Estimated by a model fitted to DFT

Compound  Theory  Remark  Result
rhombohedral sodium yttrium sulfide (10-14)/tetragonal BST50(110) [perovskite (100)] junction  surrogate r2SCAN+rVV10  -  ideal work of separation (W_sep) 1.8 J/m²
scandium(0001) deposited on lanthanum scandate (010)  surrogate r2SCAN+rVV10  this method failed a lab check: a work of adhesion's change between two substrates  separation work 2.1 J/m²